Estimated by a model fitted to DFT

Crystal & Method & Remark & Work of separation [J/m²] \\
\hline
Th(110) on Tm(101̄1) & ML-estimated r2SCAN+rVV10 & - & 2.2 \\
Pmmn TaNi3(010) on P63/mmc Zn(0001) & ML-estimated r2SCAN+rVV10 & - & 3.45 \\
Pt₂Ge₃(100) on BeP₂(111̄) & ML-estimated r2SCAN+rVV10 & this method failed a lab check: work of separation & 1.77 \\
Ni₃N(112̄1) on Ti₂GaC(0001) & ML-estimated r2SCAN+rVV10 & - & 5.48 \\
Gd₃NbO₇(100) on SnSe(010) [Cmcm] & ML-estimated r2SCAN+rVV10 & - & 0.68 \\
Hf₅Te₄(100) on PbO(100) & ML-estimated r2SCAN+rVV10 & this method failed a lab check: work of separation & 0.24 \\
Pnma PdGe(101) on I4/mcm Co2B(110) & ML-estimated r2SCAN+rVV10 & - & 4.21 \\
TaAs₂(101̄) on PtSi(101) & ML-estimated r2SCAN+rVV10 & - & 1.6 \\
TaB₂(101̄1) on AgInSe₂(110) & ML-estimated r2SCAN+rVV10 & this method failed a lab check: work of separation & 1.14 \\
Zr₃Ge(100) on HfW₂(100) & ML-estimated r2SCAN+rVV10 & - & 4.78 \\
ThRh₃(111) on hexagonal GaN(112̄0) & ML-estimated r2SCAN+rVV10 & this method failed a lab check: work of separation & 2.53 \\
cubic HfO₂(110) on BaTe₂(112) & ML-estimated r2SCAN+rVV10 & - & 0.74 \\
TmAu(111) on YPt₃(110) & ML-estimated r2SCAN+rVV10 & - & 4.2 \\
PdHg(110) on Cs₂P₃(111) & ML-estimated r2SCAN+rVV10 & this method failed a lab check: work of separation & 0.63 \\
P63/mmc Tc(0001) on Fddd TiSi2(010) & ML-estimated r2SCAN+rVV10 & - & 4.45 \\
P4/mmm CoPt(101) on Pm-3n V3Si(100) & ML-estimated r2SCAN+rVV10 & - & 4.67 \\
PdCu₃(110) on CuAu(110) & ML-estimated r2SCAN+rVV10 & - & 3.06 \\
CaO₂(001) on K₂Se₃(010) & ML-estimated r2SCAN+rVV10 & - & 0.49 \\
monoclinic MoO₂(101̄) on Sr₂NI(101̄4) & ML-estimated r2SCAN+rVV10 & this method failed a lab check: work of separation & 0.86 \\
Ni(100) on SiGe(110) & ML-estimated r2SCAN+rVV10 & this method failed a lab check: work of separation & 3.76 \\
Pd₃Te₂(010) on SiGe(110) & ML-estimated r2SCAN+rVV10 & this method failed a lab check: work of separation & 1.76 \\
Pd₂₀Te₇(011̄2) on Pd(100) & ML-estimated r2SCAN+rVV10 & - & 2.85 \\
SrPd₂(100) on WO₃(001) & ML-estimated r2SCAN+rVV10 & this method failed a lab check: work of separation & 2.34 \\
HfSiO₄(101) on InGaO₃(101̄2) & ML-estimated r2SCAN+rVV10 & - & 1.49 \\
Sn(110) on BaS(100) & ML-estimated r2SCAN+rVV10 & this method failed a lab check: work of separation & 0.43 \\
WC(101̄0) on CuGaSe₂(110) & ML-estimated r2SCAN+rVV10 & this method failed a lab check: work of separation & 1.11 \\
K₂HgO₂(001) on HfGeTe₄(010) & ML-estimated r2SCAN+rVV10 & - & 0.24 \\
LaPd₃(111) on NbB₂(0001) & ML-estimated r2SCAN+rVV10 & - & 3.84 \\
Mg(101̄1) on Cu₆Sn₅(100) & ML-estimated r2SCAN+rVV10 & - & 1.67 \\
SnF₄(001) on Ba₃In₂O₆(001) & ML-estimated r2SCAN+rVV10 & - & 0.34 \\
PtO₂(100) on NaI(100) & ML-estimated r2SCAN+rVV10 & - & 0.91 \\
P6/mmm SrPd5(0001) on Fm-3m Pt(100) & ML-estimated r2SCAN+rVV10 & - & 3.92 \\